Estimates for ideal, clean interfaces

ceria(111)/sodium(110) interface | ML-r2SCAN+rVV10 (remark: this method failed a lab check: a work of adhesion's change between two substrates) | work of separation: 1.2 J/m²
Fm-3m GdSb(100) on P4/nmm ZrSiS(001) | ML-r2SCAN+rVV10 | work of separation: 1.2 J/m²
Pm-3m Sr3SnO(110) on P4/nmm BaHCl(001) | ML-r2SCAN+rVV10 (remark: this method failed a lab check: work of separation) | work of separation: 0.3 J/m²
monoclinic titanium monoxide (001)/hexagonal dysprosium(0001) | ML-r2SCAN+rVV10 | work of separation: 2.9 J/m²
hexagonal SrCuAs(10-10)/cubic potassium chloride (100) | ML-r2SCAN+rVV10 | work of separation: 0.4 J/m²
cubic trimolybdenum silicide (100)/hexagonal tungsten carbide (11-20) | ML-r2SCAN+rVV10 | work of separation: 5.5 J/m²
I4/mmm Pa(110) on Pm-3m Pd3Sn(111) | ML-r2SCAN+rVV10 | work of separation: 3.8 J/m²
hexagonal Mo2GaC(0001)/MAX-phase Ti2AlN(0001) | ML-r2SCAN+rVV10 | work of separation: 6.4 J/m²
rhombohedral RbLuO2(10-14)/wurtz-kesterite Ag2ZnSiS4(010) | ML-r2SCAN+rVV10 | work of separation: 0.7 J/m²
P6/mmm CoSn(0001) on F-43m AgI(111)B | ML-r2SCAN+rVV10 (remark: this method failed a lab check: work of separation) | work of separation: 1.3 J/m²
cubic ruthenium aluminide (110)/fluorite-type nickel disilicide (111) | ML-r2SCAN+rVV10 | work of separation: 3.5 J/m²
Ni(111) on ReB2(11−20) (rhenium diboride structure) | ML-r2SCAN+rVV10 (remark: this method has passed no lab check, and failed one on pairs that react) | work of separation: 4.8 J/m²